AsLi$_3$(10$\bar{1}$1) (P6$_3$/mmc), from the bulk band edges by ML-DFT (r2SCAN) => CBM depth below vacuum 2.06 eV
AlBiO$_3$(1 1 1) (C2/c), from the bulk band edges by ML-DFT (r2SCAN) => CBM depth below vacuum 2.93 eV
AsC$_3$F$_8$N$_3$(3 1 2) (C2/c), from the bulk band edges by ML-r2SCAN+rVV10 => CBM depth below vacuum 3.44 eV
AsGeS$_2$SbSe$_2$(1 1 0) (Pmc2$_1$), from the bulk band edges by ML-hybrid DFT (HSE06) => CBM depth below vacuum 4.23 eV
CdSeTe$_4$Zn$_4$(1 5 2) (Imm2), from the bulk band edges by ML-r2SCAN+rVV10 => CBM depth below vacuum 3.86 eV
F$_6$FeInZn(0 0 1) (C2), from the bulk band edges by ML-r2SCAN+U => CBM depth below vacuum 3.48 eV
S$_3$TeZn$_4$(11$\bar{2}$0) (R3m), from the bulk band edges by ML-r2SCAN+rVV10 => CBM depth below vacuum 4.06 eV
CdAlAsS (R3m), (11-20) surface, from the bulk band edges by ML-hybrid DFT (HSE06) => CBM depth below vacuum 3.86 eV
Be$_2$Nb$_2$O$_7$(1 3 0) (Cmc2$_1$), from the bulk band edges by ML-DFT (r2SCAN) => CBM depth below vacuum 4.16 eV
AgGaSe$_4$Zn$_2$(1 0 1) (I$\bar{4}$2m), from the bulk band edges by ML-DFT (r2SCAN) => CBM depth below vacuum 4.45 eV
As$_{16}$Cd$_7$Tc(0 1 0) (I222), from the bulk band edges by ML-r2SCAN+rVV10 => CBM depth below vacuum 4.36 eV
BiCa$_2$O$_6$Sb(1 1 0) (Cmc2$_1$), from the bulk band edges by ML-hybrid DFT (HSE06) => CBM depth below vacuum 1.99 eV